Machine-learning estimates, not calculations

According to ML-DFT-HSE06, C(i)–Sr(B) in zinc-blende BAs (remark: shallow levels aren't counted) has a transition level below conduction band (0/-1) of 0.79 eV. According to ML-estimated DFT-HSE06, Si(O)–As(Hf) in polar orthorhombic HfO2 (space group Pca21) has a binding energy (positive if they attract) (Fermi level at the conduction band's bottom) of 0.34 eV.